ML-r²SCAN gives YScO3 (Pnma) a vibrational free energy (100 K) of 62.0 meV/atom.
ML-r²SCAN gives Mo2Si (P-31m) a vibrational free energy (100 K) of 43.3 meV/atom.
ML-r²SCAN+U+rVV10 predicts that Ta2CuF12 (P-1) has a vibrational free energy (100 K) of 51.6 meV/atom.
ML-r²SCAN predicts that Y$_{3}$MoO$_{6}$(BO$_{3}$) (P6$_{3}$) has a vibrational free energy (100 K) of 76.3 meV/atom.
ML-r²SCAN gives BaSc(VO3)2 (R-3) a vibrational free energy (100 K) of 61.8 meV/atom.
ML-r²SCAN predicts that Y2GaSbO7 (Imma) has a vibrational free energy (100 K) of 66.0 meV/atom.
ML-r²SCAN+rVV10 gives Rb2BeSb(SH)S3 (P-1) a vibrational free energy (100 K) of 50.6 meV/atom.
ML-r²SCAN+U predicts that LaScInBiO6 (R3) has a vibrational free energy (100 K) of 51.0 meV/atom.
ML-r²SCAN+U predicts that Sr2SnRhO6 (R-3) has a vibrational free energy (100 K) of 54.3 meV/atom.
ML-r²SCAN predicts that Y$_{3}$WO$_{6}$(InO$_{3}$) (P$\bar{1}$) has a vibrational free energy (100 K) of 62.3 meV/atom.
ML-r²SCAN+U predicts that CuMn$_{2}$Si$_{3}$(PO$_{4}$)$_{6}$ (R3) has a vibrational free energy (100 K) of 96.3 meV/atom.
ML-r²SCAN+U gives KRb(CO3)Ir (Cc) a vibrational free energy (100 K) of 64.4 meV/atom.
ML-r²SCAN gives YbGdMg3ScNiO10 (P-1) a vibrational free energy (100 K) of 64.7 meV/atom.
ML-r²SCAN predicts that MnMgGe (P3m1) has a vibrational free energy (100 K) of 28.1 meV/atom.
ML-r²SCAN gives Ca$_{2}$AlGeP (P2$_{1}$/m) a vibrational free energy (100 K) of 32.5 meV/atom.
ML-r²SCAN+rVV10 predicts that barium fluorobromide (BaBrF) (P4/nmm) has a vibrational free energy (100 K) of 19.5 meV/atom.
ML-r²SCAN+rVV10 gives ZnMnIn$_{4}$Se$_{8}$ (Cm) a vibrational free energy (100 K) of 18.4 meV/atom.
ML-r²SCAN gives Al$_{2}$VS$_{4}$ (C2/m) a vibrational free energy (100 K) of 47.9 meV/atom.
ML-r²SCAN predicts that Hf$_{3}$Ag$_{20}$B$_{6}$ (Fm$\bar{3}$m) has a vibrational free energy (100 K) of 27.4 meV/atom.
ML-r²SCAN+rVV10 gives MgNi$_{7}$Al$_{16}$O$_{32}$ (Cm) a vibrational free energy (100 K) of 84.7 meV/atom.
ML-r²SCAN predicts that InSiP$_{3}$ (Pnma) has a vibrational free energy (100 K) of 46.0 meV/atom.
ML-r²SCAN gives ZrGeTe$_{2}$W$_{2}$O$_{16}$ (C2/c) a vibrational free energy (100 K) of 74.4 meV/atom.
ML-r²SCAN gives Sr$_{4}$Dy$_{3}$O$_{4}$F$_{9}$ (P1) a vibrational free energy (100 K) of 43.5 meV/atom.
ML-r²SCAN predicts that AgEuMo$_{2}$O$_{8}$ (I$\bar{4}$) has a vibrational free energy (100 K) of 61.2 meV/atom.